Neural-network predictions for real and hypothetical materials:

When amorphous Ge$_{39}$P$_{44}$Se$_{17}$ is calculated with ML-r2SCAN with HSE06's shift (remark: a learned potential made the glass; this method failed a lab check), the estimated Tauc gap is 0.70 eV. We ran ML-r2SCAN, quasi-harmonic to first order on K$_7$Mg$_7$AgPd$_{15}$ in P4/mmm and found that its direction-averaged linear expansion coefficient α$_L$(300 K) computed with the r2SCAN functional is 20.3 ×10⁻⁶ K⁻¹. We ran ML-DFT-HSE06 on C on As's site in FeAs4 in C2221 (remark: further charges may be stable) and found that its acceptor ionization energy (0/-1) is 0.74 eV. We ran ML-DFT-r2SCAN on NaMnP in P4/nmm (remark: without LO-TO splitting) and found that its highest optical phonon frequency at Γ is 312 cm⁻¹. We ran ML-r2SCAN with HSE06 band edges on a $\mathrm{Sc_{Sb}}$ center in ScSbO$_4$ in Pbcn (growth conditions most conducive to defect formation) (remark: further charges may be stable) and found that its formation energy with the Fermi level at midgap is 1.96 eV. When ML ZrS$_2$/RuAl (110) is calculated with ML-r2SCAN+rVV10, the W$_{ad}$ (unrelaxed) is 1.99 J/m². We ran ML-DFT-r2SCAN on In$_8$Ge$_5$Se$_{15}$S$_3$ in R3m and found that its formation energy from the elements is -0.51 eV per atom. We ran ML-r2SCAN+rVV10 on a stack of two LuNbSe$_4$ monolayers (remark: this method failed a lab check) and found that its separation energy per unit area is 0.303 J/m². When CsRbTa$_4$O$_{10}$F$_2$ in I$\bar{4}$m2 is calculated with ML-DFT-HSE06, the electronic contribution to the dielectric constant is 3.58. We ran ML-DFT-r2SCAN on amorphous Al78Ta15Si7 oxide (remark: a learned potential made the glass) and found that its ΔE$_f$ is -3.08 eV per atom. We ran ML-DFT-r2SCAN on the Ru(C) alloy at 650 K and found that its segregation free energy at grain boundaries (ΔF$_{seg}$) is -1.07 eV. When amorphous C36H38Si19B7 at 2.359 g/cm³ is calculated with ML-r2SCAN+rVV10 (remark: a learned potential made the glass), the Young modulus is 192 GPa. We ran ML-r2SCAN with HSE06 band edges on the ZrBi–6H-SiC (0001) interface (remark: this method failed a lab check) and found that its Φ$_{Bn}$ is 0.92 eV. When Ag2Al2P3 in C2/m is calculated with ML-DFT-r2SCAN, the estimated energy gap is 0.06 eV. We ran ML-DFT-r2SCAN on the NbN–Ge (111) interface and found that its γ$_{int}$ is 0.72 J/m². We ran ML-DFT-r2SCAN on Mg$_3$PtGe$_2$ in P4/mmm and found that its estimated energy gap is 0.00 eV.